Estimates for ideal, clean interfaces

[surrogate r2SCAN+rVV10] orthorhombic NiSi(111)/cubic RbCaF3(100) stack (remark: this method failed a lab check: work of separation): W_sep = 0.85 J/m2
[surrogate r2SCAN+rVV10] hexagonal LaCu2(10-11)/tetragonal MoO2(100) stack: W_sep = 1.99 J/m2